Learned estimates of DFT results

Ga₂YLaO₆ [Cc]
functional: ML-r2SCAN+rVV10
remark: without LO-TO splitting
highest Γ-point phonon frequency: 702 cm^-1

WCr₇Er₄Ba₂₁N₂₅ [P6₃/m]
functional: ML-DFT (r2SCAN)
remark: without LO-TO splitting
highest Γ-point phonon frequency: 884 cm^-1

MgNa₂Se₂ [Ibam]
functional: ML-r2SCAN+rVV10
remark: without LO-TO splitting
highest Γ-point phonon frequency: 332 cm^-1

SrMgSi₂P₄ [I-4]
functional: ML-r2SCANh
remark: without LO-TO splitting
highest Γ-point phonon frequency: 501 cm^-1

calcium nitride bromide (Ca₂NBr) [R-3m]
functional: ML-DFT (r2SCAN)
remark: without LO-TO splitting
highest Γ-point phonon frequency: 440 cm^-1

CaMnF6 [R-3]
functional: ML-r2SCAN+U
remark: without LO-TO splitting
highest Γ-point phonon frequency: 645 cm^-1

Lu2Al4O9 [P21]
functional: ML-DFT (r2SCAN)
remark: without LO-TO splitting
highest Γ-point phonon frequency: 917 cm^-1

Bi₂KSbO₆ [R3]
functional: ML-DFT (r2SCAN)
remark: without LO-TO splitting
highest Γ-point phonon frequency: 658 cm^-1

Ca₃Na₂Ge₃O₁₀ [Pbcm]
functional: ML-DFT (r2SCAN)
remark: without LO-TO splitting
highest Γ-point phonon frequency: 862 cm^-1

magnesium ditelluride (MgTe₂) [C2/c]
functional: ML-DFT (r2SCAN)
remark: without LO-TO splitting
highest Γ-point phonon frequency: 229 cm^-1

C₆H₆AuN₅ [P2₁]
functional: ML-r2SCAN+rVV10
remark: without LO-TO splitting
highest Γ-point phonon frequency: 3421 cm^-1

TaY₃O₇ [P-1]
functional: ML-DFT (r2SCAN)
remark: without LO-TO splitting
highest Γ-point phonon frequency: 854 cm^-1

NbSe₂Br₂ [C2/m]
functional: ML-r2SCAN+rVV10
remark: without LO-TO splitting
highest Γ-point phonon frequency: 349 cm^-1

Ni16HfSi15O48 [Imm2]
functional: ML-r2SCAN+U
remark: without LO-TO splitting
highest Γ-point phonon frequency: 1057 cm^-1

ZnCa₃BaC₄O₁₃ [P1]
functional: ML-DFT (r2SCAN)
remark: without LO-TO splitting
highest Γ-point phonon frequency: 1470 cm^-1

CaRuOF4 [P-1]
functional: ML-DFT (r2SCAN)
remark: without LO-TO splitting
highest Γ-point phonon frequency: 748 cm^-1